This document contains no calculations or measurements, only machine-learned estimates of what each named method would give. Some random noise has been added.

ML-HSE06 | one Zn atom in an interstitial position bound to a vacant site bordered by one Si in substitutional positions in diamond-cubic Ge (Fd-3m) (remark: all defects neutral) | stepwise interstitial binding energy | about 5.0 eV
For elemental silicon containing interstitial Mo attached to a vacancy whose nearest neighbours include four Sn, ML-HSE06 gives the trap binding energy (last interstitial only, all species neutral, positive if trapped) as about 2.0 eV.
According to ML-HSE06, the pairing energy for neutral pair from neutral constituents (positive = bound) for Ca at a substitutional site paired with an O interstitial defect in diamond cubic Si (#227) equals about 1.7 eV.
System: one Cr atom in an interstitial position added to the dopant-decorated vacancy Si2V in diamond-cubic germanium (Fd-3m) (remark: all defects neutral); functional: ML-HSE06; incremental interstitial binding energy: 4.00 eV.
If you need the binding energy of the complex (neutral pair from neutral constituents, positive means attraction) for Te on Si's site next to interstitial Mo in diamond cubic Si (Fd-3m), ML-HSE06 gives 0.5 eV.
Property: association energy (energy released on pairing) for neutral defects; system: Mg on Si's site next to interstitial Cu in diamond cubic Si (Fd-3m); ML-HSE06 value: 1.7 eV.
ML-HSE06 predicts the pair binding energy (> 0 is attractive) for neutral pair from neutral constituents for hydrogen at an interstitial site next to substitutional platinum on the silicon site in zinc-blende SiGe (F-43m, cubic, alloy in an ordered configuration) to be 2.06 eV.
ML-HSE06 binding energy (positive = bound) for neutral defects for a substitutional Ta atom next to a substitutional Ga atom in diamond cubic Si: 0.8 eV.
According to ML-HSE06, the binding energy (positive if they attract) (between neutral defects) for the complex formed by a palladium substitutional and a germanium substitutional ($\mathrm{Pd_{Si}}$–$\mathrm{Ge_{Si}}$) in diamond cubic silicon equals -0.16 eV.
Estimated binding energy of the complex (neutral pair from neutral constituents, positive means attraction) for a Cd–Hf defect pair (CdSi–HfGe) in zinc-blende Si0.5Ge0.5 (ordered alloy phase) (ML-HSE06): 0.82 eV.
For the E_bind for neutral pair from neutral constituents (energy cost of separating the pair) of Pd on Si's site next to interstitial vanadium in zinc-blende SiGe (F-43m, an ordered alloy), ML-HSE06 yields about 1.73 eV.
Property: binding energy of the added interstitial; system: one Ag atom in an interstitial position attached to the dopant-decorated vacancy C3V in Si (remark: all defects neutral); ML-HSE06 value: about 4.29 eV.
